Within ML-r²SCAN, ScAlFe2P4 (P4/mmm, no. 123) is found to have a lowest plasmon of 20.4 eV.